Surrogate-model predictions

The Si_F-Cl_F associate in α-calcium fluoride was studied in ML-HSE (remark: shallow levels aren't counted), where its double acceptor level (1-/2-) above E_v equals 6.88 eV.